Calculated results with some random noise added

{"compound": "monoclinic HfO2", "system": "Cu_i defect and In at a site normally held by Hf on neighbouring sites", "method": "approximate HSE06", "remark": "the host may rearrange around In_Hf–Cu_i(-2)", "binding energy of the -2 complex [eV]": 0.15}